Surrogate-model predictions

C2/m NbSb2(001) on P63/mcm Ti5Si3(10-10) by surrogate r2SCAN+rVV10 -> work of separation per unit area 3.31 J m⁻²
P63/mmc Sr(0001) on Fm-3m Ni(111) by surrogate r2SCAN+rVV10 -> work of separation per unit area 2.47 J m⁻²
cubic Fe3Al(100)/cubic Pt(110) interface by surrogate r2SCAN+rVV10 -> work of separation per unit area 5.48 J m⁻²
hexagonal GaS(0001)/cubic K2SnCl6(111) interface by surrogate r2SCAN+rVV10 -> work of separation per unit area 0.23 J m⁻²
P63/mcm Ti5Si3(0001) on P-6m2 LiPd(0001) by surrogate r2SCAN+rVV10 -> work of separation per unit area 3.83 J m⁻²
tetragonal Ba2SnO4(001)/tetragonal Cu2CdGeSe4(001) interface by surrogate r2SCAN+rVV10 -> work of separation per unit area 0.7 J m⁻²
Pnma FeB(210) on P4/mmm SrNb4O6(001) by surrogate r2SCAN+rVV10 -> work of separation per unit area 1.46 J m⁻²
hexagonal Zr(0001)/monoclinic ZnWO4(110) interface by surrogate r2SCAN+rVV10 (remark: this method failed a lab check: work of separation) -> work of separation per unit area 3.6 J m⁻²
orthorhombic Ru2Si(001)/hexagonal VB2(10-11) interface by surrogate r2SCAN+rVV10 -> work of separation per unit area 3.47 J m⁻²
rhombohedral B13C2(01-15)/cubic Cr(100) interface by surrogate r2SCAN+rVV10 -> work of separation per unit area 4.31 J m⁻²
cubic NbRuSb(100)/trigonal Te(10-10) interface by surrogate r2SCAN+rVV10 -> work of separation per unit area 1.87 J m⁻²
monoclinic LiTa3O8(110)/cubic Rb2SnCl6(110) interface by surrogate r2SCAN+rVV10 -> work of separation per unit area 0.31 J m⁻²